BaTiO3/Sr0.5Pb0.5SnO3, coherently strained to (001)-oriented BaSn0.25Ti0.75O3 was studied in an ML model of a dielectric-dependent hybrid with spin–orbit coupling (remark: this method failed a lab check), where its electron barrier from the first layer into the second equals 0.41 eV.

CaHf0.25Ti0.75O3/PbHfO3, coherently strained to (001)-oriented SrTiO3 was studied in an ML model of a dielectric-dependent hybrid with spin–orbit coupling (remark: this method failed a lab check), where its electron barrier from the first layer into the second equals -0.02 eV.

Sr0.5Ca0.5Zr0.75Sn0.25O3/Sr0.5Ca0.5ZrO3, coherently strained to (001)-oriented Ba0.5Sr0.5HfO3 was studied in an ML model of a dielectric-dependent hybrid with spin–orbit coupling (remark: this method failed a lab check), where its electron barrier from the first layer into the second equals -0.19 eV.

Within an ML model of a dielectric-dependent hybrid with spin–orbit coupling, KTaO3/BaGeO3 on SrTiO3(001) (remark: this method failed a lab check) is found to have an electron barrier from the first layer into the second of -1.75 eV.

Within an ML model of a dielectric-dependent hybrid with spin–orbit coupling, β-(Al0.375Ga0.625)2O3/β-(Al0.75Ga0.25)2O3, coherently strained to (001)-oriented β-Al0.5Ga1.5O3 (remark: this method failed a lab check) is found to have an electron barrier from the first layer into the second of 0.66 eV.

β-Al0.75In0.5Ga0.75O3/β-Ga2O3, coherently strained to (010)-oriented β-Al1.5Ga0.5O3 was studied in an ML model of a dielectric-dependent hybrid with spin–orbit coupling (remark: this method failed a lab check), where its electron barrier from the first layer into the second equals 0.15 eV.

LaGa0.75Sc0.25O3/BaZr0.75Sn0.25O3, coherently strained to (001)-oriented BaZr0.5Sn0.5O3 was studied in an ML model of a dielectric-dependent hybrid with spin–orbit coupling (remark: this method failed a lab check), where its electron barrier from the first layer into the second equals -0.73 eV.

LaAl0.5Lu0.5O3/La0.5Y0.5Sc0.5In0.5O3, coherently strained to (001)-oriented KTaO3 was studied in an ML model of a dielectric-dependent hybrid with spin–orbit coupling (remark: this method failed a lab check), where its electron barrier from the first layer into the second equals -0.25 eV.

Ba0.5Sr0.5ZrO3/KNbO3, coherently strained to (001)-oriented LaScO3 was studied in an ML model of a dielectric-dependent hybrid with spin–orbit coupling (remark: this method failed a lab check), where its electron barrier from the first layer into the second equals -2.19 eV.

Ba0.5Pb0.5TiO3/NaTaO3, coherently strained to (001)-oriented SrTiO3 was studied in an ML model of a dielectric-dependent hybrid with spin–orbit coupling (remark: this method failed a lab check), where its electron barrier from the first layer into the second equals 0.58 eV.

SrHf0.5Sn0.5O3/BaTiO3, coherently strained to (001)-oriented Ba0.5Pb0.5SnO3 was studied in an ML model of a dielectric-dependent hybrid with spin–orbit coupling (remark: this method failed a lab check), where its electron barrier from the first layer into the second equals -2.69 eV.

Within an ML model of a dielectric-dependent hybrid with spin–orbit coupling, Ba0.5Ca0.5HfO3/Ba0.5Pb0.5ZrO3 on KTa0.25Sb0.75O3(001) (remark: this method failed a lab check) is found to have an electron barrier from the first layer into the second of -0.84 eV.

Within an ML model of a dielectric-dependent hybrid with spin–orbit coupling, LaLuO3/PbTiO3, coherently strained to (001)-oriented PbHfO3 (remark: this method failed a lab check) is found to have an electron barrier from the first layer into the second of -3.62 eV.

Within an ML model of a dielectric-dependent hybrid with spin–orbit coupling, La0.5Y0.5GaO3/K0.5Na0.5Nb0.5Sb0.5O3, coherently strained to (001)-oriented CaHfO3 (remark: this method failed a lab check) is found to have an electron barrier from the first layer into the second of -1.42 eV.

LaAl0.75Sc0.25O3/PbTi0.75Ge0.25O3, coherently strained to (001)-oriented La0.5Bi0.5AlO3 was studied in an ML model of a dielectric-dependent hybrid with spin–orbit coupling (remark: this method failed a lab check), where its electron barrier from the first layer into the second equals -2.28 eV.

β-Al0.5In0.25Ga1.25O3/β-AlGaO3 on β-Al1.25Ga0.75O3(010) was studied in an ML model of a dielectric-dependent hybrid with spin–orbit coupling (remark: this method failed a lab check), where its electron barrier from the first layer into the second equals 1.00 eV.

Within an ML model of a dielectric-dependent hybrid with spin–orbit coupling, β-Ga2O3/β-Al1.25In0.5Ga0.25O3, coherently strained to (010)-oriented β-Al0.75Ga1.25O3 (remark: this method failed a lab check) is found to have an electron barrier from the first layer into the second of 0.34 eV.

Within an ML model of a dielectric-dependent hybrid with spin–orbit coupling, β-Al0.5In0.5GaO3/β-Al1.25In0.5Ga0.25O3, coherently strained to (001)-oriented β-AlGaO3 (remark: this method failed a lab check) is found to have an electron barrier from the first layer into the second of 0.50 eV.

Within an ML model of a dielectric-dependent hybrid with spin–orbit coupling, β-Al1.25In0.25Ga0.5O3/β-Al0.5In0.25Ga1.25O3, coherently strained to (−201)-oriented β-Al0.5Ga1.5O3 (remark: this method failed a lab check) is found to have an electron barrier from the first layer into the second of -0.51 eV.

Within an ML model of a dielectric-dependent hybrid with spin–orbit coupling, K0.5Ag0.5Ta0.75Nb0.25O3/KTaO3, coherently strained to (001)-oriented YAl0.25Lu0.75O3 (remark: this method failed a lab check) is found to have an electron barrier from the first layer into the second of 0.20 eV.

Within an ML model of a dielectric-dependent hybrid with spin–orbit coupling, CaSnO3/BaTi0.25Ge0.75O3, coherently strained to (001)-oriented AgSbO3 (remark: this method failed a lab check) is found to have an electron barrier from the first layer into the second of -0.89 eV.

PbSnO3/AgNbO3, coherently strained to (001)-oriented YAl0.25Lu0.75O3 was studied in an ML model of a dielectric-dependent hybrid with spin–orbit coupling (remark: this method failed a lab check), where its electron barrier from the first layer into the second equals -0.66 eV.

AgNbO3/LaInO3 on BaZrO3(001) was studied in an ML model of a dielectric-dependent hybrid with spin–orbit coupling (remark: this method failed a lab check), where its electron barrier from the first layer into the second equals 1.81 eV.

La0.5Bi0.5Al0.5Sc0.5O3/PbTi0.75Ge0.25O3, coherently strained to (001)-oriented LSAT was studied in an ML model of a dielectric-dependent hybrid with spin–orbit coupling (remark: this method failed a lab check), where its electron barrier from the first layer into the second equals -0.92 eV.